compound	symmetry	functional	incompressibility [GPa]
Ca2PbAgCd2As4	C2/m, monoclinic	ML-r²SCAN	54
Pt-Ta-Al compound Pt2TaAl	P4/mmm, tetragonal	ML-r²SCAN	242